Pt2NiCa9 (space group Pnma, orthorhombic)
functional: ML-r2SCAN meta-GGA
imaginary dielectric function ε2 (interband only) at 1 eV: 30.7